## In₀.₁₈₇₅Al₀.₁₂₅Ga₀.₆₈₇₅As/MgS heterostructure on Ge(001)
ML-HSE06+SOC results
remark: this method failed a lab check
hole barrier from the first layer into the second: 2.46 eV

## FePS in Pbca
ML-r2SCAN meta-GGA results
remark: without LO-TO splitting
highest zone-center phonon frequency: 503 cm-1

## Au₂TeCl₂ in P1̄
ML-HSE06 hybrid DFT results
predicted band gap: 0.35 eV

## Zn(101̄0)/1L SnS
ML-r²SCAN+rVV10 results
unrelaxed work of separation: 0.52 J/m²

## Rb₂YAcSe₄(010) slab in P2/m, from the bulk band edges
ML-HSE06 hybrid DFT results
ionization energy: 4.85 eV

## In₀.₁₈₇₅Al₀.₀₆₂₅Ga₀.₇₅Sb/ZnₓMg₁₋ₓTe (x = 0.6875) heterostructure on GaSb(001)
ML-HSE06+SOC results
remark: this method failed a lab check
hole barrier from the first layer into the second: 0.99 eV

## largely disordered IrLu on amorphous ZrO2
ML-r2SCAN meta-GGA results
remark: a learned potential made the glass
unrelaxed work of separation: 4.79 J/m²

## Ca₂MgTeO₆ in Fm3̄m
ML-r2SCAN meta-GGA results
predicted band gap: 3.83 eV

## GdYIn₄(110) slab in F4̄3m
ML-r2SCAN meta-GGA results
surface energy: 0.91 J/m2

## Si(100) (Fd3̄m) covered by CsH(110) (Fm3̄m), fit 2
ML-r²SCAN+rVV10 with HSE06 band edges results
valence offset (film less substrate): -1.30 eV

## Ti₄Pd₃Zn₂ in P3̄m1, neutral vacancy on the titanium sublattice (V_{Ti}), Ti-rich limit
ML-r2SCAN meta-GGA results
formation energy: 1.50 eV

## Ca₃CTe in Pm3̄m
ML-r2SCAN meta-GGA results
mean linear thermal expansion at 300 K: 14.8 ppm/K